crystal, method, interfacial energy per unit area (γ_int) [J m⁻²]
TiP on top of AlGaSb2 (001), ML-r2SCAN meta-GGA, 1.31
WIr on top of CdZnTe2 (001), ML-r2SCAN meta-GGA, 1.53
ScAl3 on 4H-SiC(0001), ML-r2SCAN meta-GGA, 1.61
Be on top of O-terminated diamond (110), ML-r2SCAN meta-GGA, -4.43
"ZrCr2 on top of Si (110), with Pt segregated at the interface", ML-r2SCAN meta-GGA, -0.58
TaPt2 on top of AlGaN2 (0001), ML-r2SCAN meta-GGA, 1.95
ZrVSi on top of ZnTe (001), ML-r2SCAN meta-GGA, 0.32
Ti2Pd3 on top of Si (100), ML-r2SCAN meta-GGA, 0.08
LaNi5 on top of BAs (110), ML-r2SCAN meta-GGA, 0.20
HfSn on top of AlP (110), ML-r2SCAN meta-GGA, 0.49
TaNi3 on top of InAlP2 (110), ML-r2SCAN meta-GGA, 0.83
NiAs2 on CdTe(001), ML-r2SCAN meta-GGA, 0.98